Machine-learning estimates, not calculations

Task: estimate the surrogate HSE06 result for a nearest-neighbor pair of Ni replacing a Sr atom and substitutional La on the Ti sublattice in tetragonal SrTiO3.
Answer: binding energy of the +2 complex 0.69 eV

Task: estimate the estimated HSE06 result for the Ti_In substitutional defect with Ca at a site normally held by In as its nearest neighbour in bixbyite In2O3 [Ia-3].
Answer: complex binding energy, Ca_In(0) + Ti_In(+1) → Ca_In–Ti_In(+1) 0.33 eV